Estimates for ideal, clean interfaces

ML-estimated r2SCAN+rVV10 predicts that a ScNiBi (100)/Ba2In2O5 (100) junction has a work of interfacial separation of 3.2 J m⁻².

ML-estimated r2SCAN+rVV10 gives C2/m CuAl(10-1) on Cmcm Ta3N5(001) (remark: this method failed a lab check: work of separation) a work of interfacial separation of 2.4 J m⁻².

ML-estimated r2SCAN+rVV10 gives Pnma NdRhO3(100) on Pnma CaTiO3(001) a work of interfacial separation of 2.8 J m⁻².

ML-estimated r2SCAN+rVV10 predicts that the YTaO4 (010) (M′-fergusonite type)/Ag (001) interface (remark: this method failed a lab check: a work of adhesion's change between two substrates) has a work of separation (WoS) of 0.6 J m⁻².

ML-estimated r2SCAN+rVV10 predicts that a Pd (100)/TlInS2 (0001) junction (remark: this method failed a lab check: work of separation) has a work of interfacial separation of 1.1 J m⁻².

ML-estimated r2SCAN+rVV10 predicts that an AgCd2GaS4 (100)/NaHoS2 (0001) junction has a work of interfacial separation of 0.5 J m⁻².

ML-estimated r2SCAN+rVV10 predicts that a CsCl (110)/Ca2PI (10-14) junction has a work of interfacial separation of 0.4 J m⁻².

ML-estimated r2SCAN+rVV10 predicts that a NdPt2 (100)/Mg (0001) junction has a work of interfacial separation of 2.4 J m⁻².

ML-estimated r2SCAN+rVV10 predicts that an AlN (11-20)/SnNb2O6 (100) junction has a work of interfacial separation of 1.2 J m⁻².

ML-estimated r2SCAN+rVV10 gives a NbC (100)/SrHCl (001) junction (remark: this method failed a lab check: work of separation) a work of interfacial separation of 0.3 J m⁻².

ML-estimated r2SCAN+rVV10 predicts that a perovskite CaSnO3 (001)/Sr3GaN3 (10-11) junction has a work of interfacial separation of 1.2 J m⁻².

ML-estimated r2SCAN+rVV10 predicts that a TiSi (110)/LiAlGe (110) junction (remark: this method failed a lab check: work of separation) has a work of interfacial separation of 1.6 J m⁻².